Compound	Symmetry	Functional	Result
Ba3FeW2O8	P-3m1	ML-r2SCAN+U shifted to the HSE06 gap	RI at 589 nm 2.22
Zn2O(SO4)	C2/m	ML-r2SCAN shifted to the HSE06 gap	ideal solar conversion efficiency of a 0.5 micron thick PV cell without phonon-assisted absorption 0.1 %